# Neural-network predictions for known or invented materials

Task: estimate the ML-r2SCAN+rVV10 with HSE06 band edges result for a film of As₂Se₃(010) on trigonal La₂O₃(0001).
Answer: valence band offset ΔEv (positive if lower in La₂O₃) 0.82 eV

Q: What does ML-r2SCAN+rVV10 with HSE06 band edges give for P-4m2 InGaAs2(100) [zincblende (110)] on P21 Te2O5(001)?
A: The valence band offset ΔEv (positive if lower in Te₂O₅) is 2.81 eV.